# Approximate values from a learned model for materials that may not exist

| crystal | symmetry | system | method | result |
|---|---|---|---|---|
| Ag2ZnSiS4(010) with an AgScSe2(10-10) overlayer | - | - | ML-r²SCAN+rVV10 with HSE06 band edges | ΔE_v (AgScSe2 relative to Ag2ZnSiS4) 1.07 eV |
| Nb in Pt at 900 K | - | - | ML-r2SCAN | ΔG_seg at grain boundaries -0.04 eV |
| YIr(BO3)2 | R-3 | neutral B vacancy, B-rich | ML-r2SCAN | defect formation energy 6.98 eV |
| Ca2(NO3)(OH)3 | Cmcm, orthorhombic | - | ML-r2SCAN | hole effective mass 5.2 m_e |